Estimated by a model fitted to DFT

ML-estimated r²SCAN+rVV10 gives MnAs(10-10)/Fe3Si(110) a work per unit area to separate the interface into two free surfaces of 2.18 J/m².